Output of a DFT surrogate for known or invented materials

## Rb8Pa3B4S16O8 [P-1], at T = 300 K
ML-r2SCAN+U results
lattice thermal conductivity κ_pure of isotopically pure material: 0.56 W m-1 K-1

## Mg3Ti2V4O12 [P222_1]
ML-r2SCAN+U results
effective mass of a hole (m*h): 9.5 mₑ

## LiBe4P3 [Cmc21]
ML-r²SCAN results
effective mass of a hole (m*h): 0.50 mₑ

## Sc5Rh2 [C2/c], (111) surface
ML-r²SCAN results
work function: 3.04 eV

## amorphous Si85Mg15 oxynitride with 38% N
ML-r²SCAN results
remark: a learned potential made the glass
estimated bandgap with tail states: 3.51 eV

## Ag5SbSe4 [Cmc21]
ML-r²SCAN results
estimated energy gap: 0.58 eV

## BaSO4 (100) covered by Ba (110)
ML-r2SCAN+rVV10 with HSE06 band edges results
n-type Schottky barrier height: 1.67 eV

## sodium nitrate (NaNO3) [R3c], magnesium substitutional on sodium
ML-HSE results
remark: further charges may be stable
donor level (+/0) above Ev: 4.03 eV

## LiPbInO4 [Imma], (101) surface
an ML model of the study of adsorption in HSE06 (starting from r2SCAN's structures) results
E_ads of H2O (HSE06): -1.05 eV

## K15CaPdBr3Cl18 [C2/m]
ML-r2SCAN and r2SCAN+rVV10 results
optical dielectric constant: 2.53

## R-3m CaCN2(01-12) on Fd-3m Ge(111), fit 2
ML-r2SCAN+rVV10 with HSE06 band edges results
valence band offset Ev(CaCN2) − Ev(Ge): -2.53 eV

## amorphous N71Zr29
ML-r²SCAN results
remark: a learned potential made the glass
energy of formation: -1.37 eV/atom